Surrogate-model predictions for possibly hypothetical materials (not first-principles results):

Within ML-r²SCAN+rVV10, BaAgP(10-10) [P6_3/mmc]/HfO2(110) [Fm-3m] is found to have an interfacial dipole shift of 0.4 eV.
Within ML-r²SCAN+rVV10, Ti2N(111) [P4_2/mnm]/CuInS2(101) [I-42d] is found to have an interfacial dipole shift of -0.7 eV.
Within ML-r²SCAN+rVV10, AlInAs2(100) [P-4m2] [zincblende (110)]/Bi2Se3(0001) [R-3m] is found to have an interfacial dipole shift of 0.0 eV.
CdF2(111) [Fm-3m]/C(111) [Fd-3m] was studied in ML-r²SCAN+rVV10, where its interfacial dipole shift equals 0.2 eV.